Estimates, from a fitted model

For each compound: ML-estimated formation enthalpy [eV per atom]; ML-estimated thermal conductivity λ [W/mK]
Ga$_{3}$Li: -0.21 55
NH$_{4}$CoSe$_{2}$O$_{8}$: -0.8 1.27
NbLiTe$_{3}$: -0.66 1.06
Bi$_{3}$Zr: -0.35 9.6
CoLaSr$_{6}$B$_{6}$O$_{18}$: -3.0 1.92
Pd$_{3}$Mg$_{4}$S$_{3}$: -1.0 17.2
MoN$_{0.1}$C$_{0.907}$: -0.20 31.8
Hf$_{0.8832}$Zr$_{0.0368}$Se: -1.3 2.48
Ag$_{2}$Hf$_{2}$S$_{5}$: -1.2 0.96
MnNd$_{4}$Te$_{6}$O: -1.8 0.98
Nb$_{2}$ZrO$_{7}$: -3.1 2.40
iron(III) iodide (FeI$_{3}$): -0.30 1.11
LaO$_{2}$: -3.3 6.0
AlLi$_{4}$H$_{7}$: -0.33 4.20
Cu$_{0.6}$Mg$_{0.4}$AsO$_{5.5}$H$_{4}$: -1.3 2.46
Pr2Ti2O7: -3.6 1.76
CuMg$_{3}$ (P6$_{3}$/mmc): -0.06 87
Co$_{3}$OSi: -0.77 8.1
PbMoCrRb$_{2}$O$_{8}$: -1.9 1.01
WMg$_{3}$SCl$_{10}$: -1.6 1.52
cesium ozonide (CsO$_{3}$) (I4/mcm): -0.68 0.84
Ta$_{8}$Br: -0.18 9.5
AgBr0.8H0.2: -0.35 0.334
K4Os6O21: -1.3 2.90
MgNa8Cl2O4: -1.9 2.94
MgSe6O13: -1.1 1.83
AlCaSiClO$_{4}$: -3.2 4.28
Rb2KLaCl6 (Fm-3m): -2.4 0.85
iron(III) selenide (Fe$_{2}$Se$_{3}$): -0.35 3.04
MgAs: -0.59 2.34
MgSn13: -0.07 24.8
Rh$_{2}$Cu: 0.04 61